Surrogate-model predictions

A defect pair of the Li interstitial and Sn replacing Al in α-aluminum(III) oxide was studied in ML-estimated hybrid DFT (HSE06), where its binding energy (positive if they attract) (Sn_Al(-1) + Li_i(+1) → Sn_Al–Li_i(0)) equals 0.88 eV. A defect pair of an O-site vacancy and a N-site vacancy in sinoite (disilicon dinitride oxide) was studied in ML-predicted hybrid DFT (HSE06), where its binding energy (positive if they attract) (v_N(+1) + v_O(+2) → v_N–v_O(+3)) equals -0.85 eV. A defect pair of N replacing O and Li replacing Sc in cubic scandium sesquioxide was studied in ML-hybrid DFT (HSE06) (remark: shallow levels aren't counted), where its transition level above valence band (+3/+2) equals 0.83 eV. A defect pair of Si replacing Zn and Re replacing Zn in zinc monoxide was studied in estimated hybrid DFT (HSE06) (remark: shallow levels aren't counted), where its transition level above valence band (+4/+3) equals 1.22 eV. A defect pair of the Li interstitial and C replacing N in aluminium nitride was studied in estimated hybrid DFT (HSE06), where its binding energy (positive if they attract) (C_N(+3) + Li_i(+1) → C_N–Li_i(+4)) equals -0.55 eV. A defect pair of Zn replacing Si and Ge replacing Si in low quartz (silicon(IV) oxide) was studied in ML-estimated hybrid DFT (HSE06), where its binding energy (positive if they attract) (Ge_Si(0) + Zn_Si(0) → Ge_Si–Zn_Si(0)) equals 0.26 eV. Within surrogate hybrid DFT (HSE06), a defect pair of the O interstitial and the Mn interstitial in zinc monoselenide (remark: shallow levels aren't counted) is found to have a transition level below conduction band (+3/+2) of 2.39 eV. A defect pair of W replacing Hf and C replacing O in monoclinic hafnium(IV) oxide in P21/c, no. 14 was studied in ML-hybrid DFT (HSE06) (remark: shallow levels aren't counted), where its transition level above valence band (-2/-3) equals 5.64 eV. Interstitial Pd (Pd_i) diffusion in tungsten(IV) sulfide in P63/mmc, no. 194 (bulk 2H, charge state 0) was studied in surrogate DFT (r2SCAN), where its migration barrier equals 0.93 eV. Within surrogate hybrid DFT (HSE06), a defect pair of Sb replacing B and Fe replacing B in h-boron nitride is found to have a binding energy (positive if they attract) (between neutral defects) of 0.81 eV. Within ML-predicted DFT (r2SCAN), V_Ga-mediated Li_Ga diffusion in gallium sesquioxide in C2/m, no. 12 (β-phase, charge state -5) is found to have a migration barrier of 1.66 eV. A defect pair of Ta replacing Zr and Ta replacing Zr in monoclinic zirconium(IV) oxide was studied in ML-hybrid DFT (HSE06) (remark: shallow levels aren't counted), where its transition level above valence band (0/-1) equals 5.19 eV.